Machine-learning estimates, not calculations

We ran ML-predicted DFT (r2SCAN) on Vac_{Si}-mediated Bi_{Si} diffusion in SiC (carborundum) (space group P63mc) (4H, -1 charge state) and found that its migration barrier is 4.16 eV.